These calculated values have been blurred a little, so none is exact

compound  space group  case  method  remark  result
monoclinic HfO₂  P2₁/c, monoclinic  pair made of the oxygen vacancy and the oxygen vacancy  approximate HSE  -  association energy for (V_O-V_O) (q = -2) from V_O (q = -1) + V_O (q = -1) (> 0 is attractive) 0.72 eV
HfZrO4  Pc  Al on Hf's site next to a vacancy of O, an ordered alloy  approximate HSE  the host may rearrange around Al_Hf(+1)  association energy for Fermi level at the host's own trapped hole's level (> 0 is attractive) 0.31 eV
wurtzite GaN  P6₃mc, hexagonal  pair made of indium at the gallium position and iron at the gallium position  approximate HSE  -  association energy for EF at the VBM (> 0 is attractive) -0.06 eV
rhombohedral LaAlO₃  -  pair made of the oxygen vacancy and the oxygen vacancy  approximate HSE  -  association energy for neutral pair from neutral constituents (> 0 is attractive) 0.88 eV
cubic CdTe  -  pair made of the tellurium vacancy and arsenic at the tellurium position  approximate HSE  the host may rearrange around As_Te–v_Te(-1)  association energy for (As_Te-V_Te) (q = -1) from As_Te (q = -1) + V_Te (q = 0) (> 0 is attractive) -0.03 eV
ZrSiO₄  I4₁/amd, tetragonal  pair made of nitrogen at the oxygen position and aluminum at the silicon position  approximate HSE  -  association energy for neutral pair from neutral constituents (> 0 is attractive) 0.77 eV
w-AlN  -  pair made of beryllium at the aluminum position and beryllium at the aluminum position  approximate HSE  -  association energy for (Be_Al-Be_Al) (q = -2) from Be_Al (q = -1) + Be_Al (q = -1) (> 0 is attractive) -0.45 eV
cubic Y2O3  Ia-3  F on O's site next to Hf on Y's site  approximate HSE  -  association energy for neutral pair from neutral constituents (> 0 is attractive) 0.8 eV
4H-SiC  P6₃mc, hexagonal  pair made of magnesium at the silicon position and a carbon-on-silicon antisite  approximate HSE  -  association energy for EF at the VBM (> 0 is attractive) 0.36 eV
diamond cubic Si  Fd-3m  C on Si's site next to a vacancy of Si  approximate HSE  the host may rearrange around v_Si(-2)  association energy for EF at the CBM (> 0 is attractive) 0.43 eV
rutile TiO₂  -  pair made of the oxygen vacancy and aluminum at the titanium position  approximate HSE  sensitive to the host's soft mode  association energy for EF at midgap (> 0 is attractive) -0.23 eV